These calculated values have been blurred a little, so none is exact

Q: What does approximate DFT-HSE06 give for a sulfur-for-carbon substitution next to a carbon antisite on the silicon site in 4H-SiC (No. 186) (remark: C_Si–S_C can rearrange into a lower defect)?
A: The transition level below conduction band (+1/0) is 0.8 eV.

Q: What does approximate DFT-HSE06 give for Li on Ga's site next to Zn on Ga's site in wurtzite GaN (P63mc)?
A: The transition level below conduction band (-2/-3) is 0.97 eV.